Crystal & Symmetry & Theory & Debye temperature θD [K] \\
\hline
Hf5Sn3 & P63/mcm & ML-r²SCAN & 261 \\
Ga2Mo3Nb3 & R32 & ML-r²SCAN & 418 \\
La3O4Cl & Cmcm & ML-r²SCAN & 261 \\
ZrFe6Se4 & R-3m & ML-r²SCAN+rVV10 & 267 \\
Pt3Ni3Sn2 & Pmmm & ML-r²SCAN & 329 \\
SnIn4Zn5Ta4Ba2 & P2/m & ML-r²SCAN & 243 \\
LaScGa & P4/nmm & ML-r²SCAN & 234 \\
Pd2IrY8 & C2/m & ML-r²SCAN & 211 \\
Ni2VPb & I4/mmm & ML-r²SCAN & 252 \\
Mn4FeMg & P6/mmm & ML-r²SCAN & 413 \\
FeZn4Be3B4 & F-43m & ML-r²SCAN & 625 \\
AlZn6AgAu4 & I4mm & ML-r²SCAN & 211 \\
Pt6SnFe2 & Fmmm & ML-r²SCAN & 271 \\
Sc2Y6S9O3 & P-1 & ML-r²SCAN & 400 \\
SrGe(AlO3)2 & R-3 & ML-r²SCAN & 585 \\
Mo2Nb5Ta & I4/mmm & ML-r²SCAN & 262 \\
InZnPd2Sc4 & R-3m & ML-r²SCAN & 294 \\
In2IrLa8 & C2/m & ML-r²SCAN & 150 \\
La3ScMg4 & P4/mmm & ML-r²SCAN & 248 \\
Ni5MgAs2 & I4/mmm & ML-r²SCAN & 348 \\
Sn2Pt4La3 & P2 & ML-r²SCAN & 168 \\
La2CuPtAl6 & Cc & ML-r²SCAN & 366 \\
In3Rh4Nb & I4/mmm & ML-r²SCAN & 339 \\
TiRuGe2 & Pmc21 & ML-r²SCAN & 422 \\
RhWTaHf & P4mm & ML-r²SCAN & 275 \\
HgAsP & C2/m & ML-r²SCAN & 160 \\
Hf2NbAl & P1 & ML-r²SCAN & 286 \\
ReY3O & Pm-3m & ML-r²SCAN+rVV10 & 327 \\
PtIr3Sb4 & Pm & ML-r²SCAN & 255 \\
BZrSc & P6_3/mmc & ML-r²SCAN & 472 \\
ZrTi4N3 & R-3m & ML-r²SCAN & 640 \\
PbC4O7 & Pmn2_1 & ML-r²SCAN & 305 \\